Zr4Ni2Zn5 (P2/m); ML-r2SCAN meta-GGA; elastic stiffness C66: 43.2 GPa
monoclinic Hf4Mg17Cu6Ni5 (#10); ML-r2SCAN meta-GGA; elastic stiffness C66: 46.9 GPa